Estimated by a model fitted to DFT

Compound  Theory  Remark  Result
Tl(0001)/Ti-terminated Ti<sub>2</sub>GaC(0001) (211 MAX type)  ML-estimated r2SCAN+rVV10  this method has passed no lab check, and failed one on pairs that react  ideal work of separation (W<sub>sep</sub>) 2.4 J m⁻²
orthorhombic Ta<sub>3</sub>N<sub>5</sub>(110)/orthorhombic BeAl<sub>2</sub>O<sub>4</sub>(101)  ML-estimated r2SCAN+rVV10  -  separation work 2 J m⁻²